These calculated values have been blurred a little, so none is exact.

For O on As's site next to Te on As's site in zinc-blende AlAs (F-43m) (remark: the host may rearrange around O_As–Te_As(0)), approximate HSE06 hybrid DFT gives the association energy (neutral defects, energy cost of separating the pair) as 1.6 eV.
For Ge incorporated on the Zr sublattice paired with an O vacancy in monoclinic ZrO$_2$, approximate r2SCAN meta-GGA gives the metastable charge-state transition level (+1/0) referenced to the VBM as 1.88 eV.
The approximate HSE06 + spin-orbit coupling result for the conduction band offset E$_c$(Al$_{0.6875}$Ga$_{0.3125}$As) − E$_c$(In$_{0.125}$Ga$_{0.875}$As$_{0.25}$P$_{0.75}$) of the junction between In$_{0.125}$Ga$_{0.875}$As$_{0.25}$P$_{0.75}$ and Al$_x$Ga$_{1-x}$As (x = 0.6875), (001) orientation, at the in-plane lattice constant of GaAs is about 0.03 eV.
Our approximate HSE06 + spin-orbit coupling estimate of the conduction band offset E$_c$(GaAs$_{0.0625}$P$_{0.9375}$) − E$_c$(Al$_{0.8125}$Ga$_{0.1875}$P) for the junction between Al$_x$Ga$_{1-x}$P (x = 0.8125) and GaAs$_{1-x}$P$_x$ (x = 0.9375), (001) orientation, at the in-plane lattice constant of GaP is 0.62 eV.
The entry for the junction between In$_x$Ga$_{1-x}$N (x = 0.3125) and GaN, (0001) orientation, at the in-plane lattice constant of ZnO records the approximate HSE06 + spin-orbit coupling conduction band offset E$_c$(GaN) − E$_c$(In$_{0.3125}$Ga$_{0.6875}$N) as 0.78 eV.
Within the approximate HSE06 hybrid DFT approximation, the association energy (Ca$_{\mathrm{Y}}$ (q = +1) + N$_{\mathrm{O}}$ (q = +4) ⇌ (Ca$_{\mathrm{Y}}$-N$_{\mathrm{O}}$) (q = +5), energy cost of separating the pair) for Ca on Y's site next to N on O's site in cubic Y2O3 (Ia-3) (remark: the host may rearrange around Ca_Y–N_O(+5); Ca_Y–N_O(+5) may not be converged; the host may rearrange around Ca_Y(+1)) takes the value about 1.33 eV.
The segregation energy per defect for the second form of the Σ3 (110) twist boundary in copper with sulfur at interstitial position 3 and the host atom at the compressed site removed, according to approximate r2SCAN meta-GGA, is about -0.94 eV.
